## Zr(0001) on top of C40-structured NbSi2(11−21)
ML-r²SCAN+rVV10 results
remark: this method failed a lab check
work of separation: 4.01 J/m²

## Li(110) on top of WC-terminated ζ-Fe2N-structured W2C(110)
ML-r²SCAN+rVV10 results
remark: this method failed a lab check
work of separation: 2.68 J/m²

## Ca(111) on top of N-terminated ε-Fe2N-structured Ta2N(0001)
ML-r²SCAN+rVV10 results
remark: this method failed a lab check
work of separation: 2.52 J/m²

## Ca(001) on top of rock salt-structured ZrN(001)
ML-r²SCAN+rVV10 results
remark: this method failed a lab check
work of separation: 1.18 J/m²

## Rh(111) on top of cubic perovskite-structured KMgF3(110)
ML-r²SCAN+rVV10 results
remark: this method failed a lab check
work of separation: 0.61 J/m²

## Ti(0001) on top of Hf-terminated orthorhombic perovskite-structured SrHfO3(101)
ML-r²SCAN+rVV10 results
remark: this method failed a lab check
work of separation: 2.25 J/m²

## Ru(0001) on top of TiSi-terminated Mn5Si3-structured Ti5Si3(10−11)
ML-r²SCAN+rVV10 results
remark: this method failed a lab check
work of separation: 4.56 J/m²

## Tl(0001) on top of C-terminated ζ-Fe2N-structured W2C(110)
ML-r²SCAN+rVV10 results
remark: this method failed a lab check
work of separation: 1.38 J/m²

## Ta(110) on top of GeO2(100) (rutile type)
ML-r²SCAN+rVV10 results
remark: this method failed a lab check
work of separation: 3.90 J/m²

## CuPd(110) on MoSi2(001) (molybdenum disilicide structure)
ML-r²SCAN+rVV10 results
remark: this method failed a lab check
work of separation: 3.89 J/m²

## Al3Sc(111) on top of TiO2-terminated cubic perovskite-structured SrTiO3(001)
ML-r²SCAN+rVV10 results
remark: this method failed a lab check
work of separation: 1.53 J/m²

## Mg(0001) on top of TiSi2(010) (C49 type)
ML-r²SCAN+rVV10 results
remark: this method failed a lab check
work of separation: 1.78 J/m²